Predictions of a model fitted to DFT for materials that may not exist (not simulated directly).

## NaBiV2Mo2O12 (space group P1)
ML-HSE06, on the structure from r2SCAN+rVV10 results
electronic contribution to the relative permittivity at the HSE06 level: 5.1

## BaCuSi2P3 (space group P2_1/m, monoclinic)
ML-HSE06 results
optical permittivity ε_opt: 9

## Mg4Ti11O26 (space group P1, triclinic)
ML-r2SCAN results
optical permittivity ε_opt: 5.1

## La5Se2S3F5 (space group C2, monoclinic)
ML-HSE06 results
optical permittivity ε_opt: 5.3